| Formula | Space group | System | Method | Remark | Result |
|---|---|---|---|---|---|
| a-In₀.₆₂Bi₀.₂₂Ta₀.₁P₀.₀₆O₁.₆₆ | - | - | ML-r²SCAN+rVV10 | a learned potential made the glass | modulus of elasticity in tension 80 GPa |
| film of Pt(001) on PtSi(210) (MnP structure) | - | - | ML-r²SCAN+rVV10 | this method failed a lab check | ideal work of separation 3.87 J/m² |
| CuInGeSe₄ | I-4, #82 | Zn incorporated on the Ge sublattice (Zn_Ge), in the growth that favours it most | ML-r²SCAN+rVV10 with HSE06 band edges | further charges may be stable | formation energy (E_F = E_g/2) 1.08 eV |
| orthorhombic PtGe₂(110)/cubic CdF₂(111) stack | - | - | ML-r²SCAN+rVV10 with HSE06 band edges | this method failed a lab check | n-SBH 0.35 eV |
| a-ZrO₂–Hf₃Ag interface | - | - | ML-r2SCAN | a learned potential made the glass; this method failed a lab check | effective gate work function φ_m,eff 3.71 eV |
| Ni₄SbAs₃O₁₄ | C2/c, #15 | - | ML-r2SCAN | - | clamped-ion dielectric permittivity ε(∞) 4.00 |
| SSe₂ | C2, #5 | - | ML-r²SCAN+D4 | - | compression modulus 15.3 GPa |
| SrTe | Fm-3m | (210) surface, from the bulk band edges | ML-HSE06 | - | ionization potential 4.89 eV |